an ML model of a dielectric-dependent hybrid + spin-orbit coupling gives the lead titanate/Na₀.₅Ag₀.₅SbO₃ heterojunction, coherently strained to (001)-oriented YAl₀.₅Sc₀.₅O₃ (remark: this method failed a lab check) an electron barrier from the first layer into the second of -1.3 eV. an ML model of a dielectric-dependent hybrid + spin-orbit coupling gives the β-Al₀.₂₅In₀.₂₅Ga₁.₅O₃/β-(In₀.₁₂₅Ga₀.₈₇₅)₂O₃ heterojunction, coherently strained to (010)-oriented β-Al₀.₅Ga₁.₅O₃ (remark: this method failed a lab check) an electron barrier from the first layer into the second of -0.2 eV. an ML model of a dielectric-dependent hybrid + spin-orbit coupling predicts that the sodium niobate/lanthanum gallate heterojunction, coherently strained to (001)-oriented NaNbS₃ (remark: this method failed a lab check) has an electron barrier from the first layer into the second of 2.4 eV. an ML model of a dielectric-dependent hybrid + spin-orbit coupling predicts that the β-(In₀.₁₂₅Ga₀.₈₇₅)₂O₃/β-AlIn₀.₂₅Ga₀.₇₅O₃ heterojunction, coherently strained to (010)-oriented β-Ga₂O₃ (remark: this method failed a lab check) has an electron barrier from the first layer into the second of 0.9 eV.